Properties predicted by machine learning for possibly hypothetical materials:

I dissolved in Al at 550 K | ML-DFT (r2SCAN) | GB segregation free energy: -1.8 eV
Li in Au at 750 K | ML-DFT (r2SCAN) | GB segregation free energy: -0.1 eV
Te dissolved in Mo at 700 K | ML-DFT (r2SCAN) | GB segregation free energy: -1.3 eV
Zr dissolved in Al at 750 K | ML-DFT (r2SCAN) | GB segregation free energy: -0.4 eV
Hf dissolved in Cu at 900 K | ML-DFT (r2SCAN) | GB segregation free energy: -0.8 eV
Pd dissolved in Mo at 650 K | ML-DFT (r2SCAN) | GB segregation free energy: -1.2 eV
Pb dissolved in Ti at 900 K | ML-DFT (r2SCAN) | GB segregation free energy: -0.3 eV
Li dissolved in Rh at 650 K | ML-DFT (r2SCAN) | GB segregation free energy: -0.3 eV
Te dissolved in Co (hcp) at 900 K | ML-DFT (r2SCAN) | GB segregation free energy: -0.7 eV
W in Pt at 800 K | ML-DFT (r2SCAN) | GB segregation free energy: 0.0 eV
O dissolved in Ta at 800 K | ML-DFT (r2SCAN) | GB segregation free energy: -1.3 eV
Mn dissolved in Ti at 500 K | ML-DFT (r2SCAN) | GB segregation free energy: -0.2 eV